At the ML-r2SCAN on a learned potential's paths level, F migration by the vacancy mechanism in TlHgF3 (Pm-3m) (charge: -1, path: the easiest) shows a migration barrier of 0.08 eV. According to ML-HSE06 hybrid DFT, GdLaS3 (Pnma, No. 62) has an estimated band gap of 1.81 eV. According to ML-r2SCAN meta-GGA, Ca4Ag4BAs3S12 (R3, No. 146) has a bulk modulus K of 34.2 GPa. According to ML-DD-RSH-CAM, Sn on Bi's site in SrBi2B4O10 (P21/c) (remark: further charges may be stable) has a donor level (+/0) above Ev of 2.70 eV.